| crystal | space group | case | method | result |
|---|---|---|---|---|
| AgAlTe2 | No. 122 | neutral Ag vacancy defect, Ag-rich | ML-r2SCAN+rVV10 | formation energy E_f 0.5 eV |
| melt-quenched amorphous Si21.9Ta9.8O68.3 | - | - | an ML model of a learned potential | specific mass 3.7 g/cm^3 |